# Values estimated by a neural network (not calculations)

triclinic Sr3Al15Ir3PtRh2 in P1, No. 1 by ML-r²SCAN -> incompressibility 92 GPa
monoclinic YV15Zn11Fe2 in C2, No. 5 by ML-r²SCAN -> incompressibility 120 GPa
Zr3IrNi2Au3 in P-62m by ML-r²SCAN -> incompressibility 176 GPa
tetragonal BiSi2 in I41/amd, No. 141 by ML-r²SCAN -> incompressibility 56 GPa
Sr2ZnRhO6 in I4/m by ML-r²SCAN -> incompressibility 144 GPa
monoclinic KZr2F8 in C2/m, No. 12 by ML-r²SCAN -> incompressibility 76 GPa
ScMg14Zr in P4/mmm by ML-r²SCAN -> incompressibility 43.5 GPa
tetragonal Sr3GaO2 in I4mm, No. 107 by ML-r²SCAN -> incompressibility 54 GPa
triclinic Rb3MnAl2H11 in P1, No. 1 by ML-r²SCAN -> incompressibility 14.9 GPa
orthorhombic MnFeMo2 in Cmmm, No. 65 by ML-r²SCAN -> incompressibility 185 GPa
YMn3Si2 in C2/m by ML-r²SCAN -> incompressibility 88 GPa
tetragonal La2MgPt4Si3 in P-4m2, No. 115 by ML-r²SCAN -> incompressibility 135 GPa
MnPd2Au9 in P4/mmm by ML-r²SCAN -> incompressibility 155 GPa
PtWO4 in Cmmm by ML-r²SCAN+U -> incompressibility 231 GPa
orthorhombic Li9Zn2O4 in Ima2, No. 46 by ML-r²SCAN -> incompressibility 59 GPa
ReP in Pm-3m by ML-r²SCAN -> incompressibility 289 GPa
GeBi2Se2Te2 in R-3m by ML-r²SCAN+D4 -> incompressibility 31.0 GPa
tetragonal Lu3Sc12Ga14CoRu3 in P-4m2, No. 115 by ML-r²SCAN -> incompressibility 96 GPa
orthorhombic Y6FePt2 in Amm2, No. 38 by ML-r²SCAN -> incompressibility 65 GPa
AcTiO3Cl in C2/m by ML-r²SCAN -> incompressibility 91 GPa
rhombohedral AlV2Fe4Co3 in R-3m, No. 166 by ML-r²SCAN -> incompressibility 174 GPa
orthorhombic Sc2TeSe2 in Immm, No. 71 by ML-r²SCAN -> incompressibility 47.8 GPa
tetragonal FeCoCu2P2 in P-4m2, No. 115 by ML-r²SCAN -> incompressibility 174 GPa
tetragonal Ba2Te2SeO in I4/m, No. 87 by ML-r²SCAN -> incompressibility 34.7 GPa